Throughout this document, values are a machine-learned model's estimates of what the named functional would produce, not calculations or measurements. Some random noise has been added.

The entry for one N atom in an interstitial position trapped by a vacancy whose nearest neighbours include four Sn in germanium records the estimated HSE06 interstitial binding energy (relative to the existing neutral cluster and a distant neutral interstitial, positive if bound) as 3.16 eV.
The table lists the estimated HSE06 interstitial trapping energy for the vacancy-centred B2V cluster in Ge with one Nb atom in an interstitial position attached (remark: all defects neutral) as 4.5 eV.
The binding energy (drop in energy from two distant neutral defects to one neutral pair) for the Pt interstitial immediately neighbouring Ga at a site normally held by Si in silicon, according to estimated HSE06, is 1.5 eV.
The predicted neutral binding energy (referenced to the two isolated neutral defects, positive if pairing is favoured) for the nearest-neighbour configuration of W at an interstitial site and Sc at an interstitial site in SiGe (F-43m), using estimated HSE06, is 0.8 eV.
Here the trap binding energy (last interstitial only, all species neutral, positive if trapped) for the Al4V complex in Ge after capturing one Co atom in an interstitial position is given by estimated HSE06 as 2.20 eV.
The sequential binding energy (energy with which the preformed neutral cluster holds one further neutral interstitial) obtained with estimated HSE06 for the S2V complex in Si after capturing an interstitial Mo atom is 2.53 eV.
The entry for a pair of adjacent defects in SiGe comprising a single C interstitial and Zn on the Ge sublattice records the estimated HSE06 pair dissociation energy (energy needed to split the neutral pair into isolated neutral defects) as 1.7 eV.
Here the neutral-state binding energy for Sb on the Si sublattice adjacent to the Au interstitial in SiGe (F-43m) is given by estimated HSE06 as 0.7 eV.
Based on estimated HSE06, the association energy (energy released on pairing, with all species neutral) for the 1NN complex of a single Na atom replacing Ge with a single Hf atom replacing Ge in Ge is estimated at about 2.3 eV.
The short answer is that the estimated HSE06 incremental interstitial binding energy for a single N interstitial attached to a single BV defect in Si (remark: all defects neutral) is about 4.7 eV.
With the estimated HSE06 functional, the binding energy (cost of moving the two defects far apart, all species neutral) for the Au_Si substitutional defect with one W atom in an interstitial position as its nearest neighbour in silicon works out to about 1.2 eV.
Entry for the Ni_i defect and Cr at an interstitial site on neighbouring sites in Ge (Fd-3m) (remark: all defects neutral): estimated HSE06 pair binding energy = 1.5 eV.
[estimated HSE06] The binding energy for one Au atom in an interstitial position and Br on the Si sublattice on neighbouring sites in silicon (remark: all defects neutral) is 2.4 eV.
